| Crystal | Space group | System | Method | Formation energy [eV] |
|---|---|---|---|---|
| orthorhombic GaPtBa2 | Amm2, #38 | neutral v_Ba, Ba-rich | ML-r2SCAN+rVV10 | 1.8 |
| monoclinic Sc4AsPSe2 | P2/m, #10 | neutral v_P, P-rich | ML-r²SCAN | 4.1 |
| Mn3CoN | Cmcm | neutral N vacancy, N-rich | ML-r²SCAN | 1.8 |
| Sc4In | I4/mmm | neutral In vacancy, In-rich | ML-r²SCAN | 2.5 |
| rhombohedral Y16La24Te20P5Se15 | R-3m, #166 | neutral v_Se, Se-rich | ML-r2SCAN+rVV10 | 5.0 |
| rhombohedral Zr2CBi2 | R-3m, #166 | neutral v_C, C-rich | ML-r²SCAN | 2.6 |
| tetragonal palladium monoselenide | P4_2/mmc, #131 | neutral v_Pd, Pd-rich | ML-r2SCAN+rVV10 | 1.9 |
| monoclinic Sm2O4 | C2/m, #12 | neutral v_O, O-rich | ML-r²SCAN | 1.6 |
| Lu3PSe3 | R3c | neutral Se vacancy, Se-rich | ML-r²SCAN | 4.3 |
| triclinic Ir4HfCa8Sb3O24 | P-1, #2 | neutral v_O, O-rich | ML-r²SCAN | 3.5 |
| rhombohedral Gd4Sr3O9 | R32, #155 | neutral v_O, O-rich | ML-r²SCAN | 6.5 |
| orthorhombic Fe3Co3Ta2 | Pmmm, #47 | neutral v_Co, Co-rich | ML-r²SCAN | 1.9 |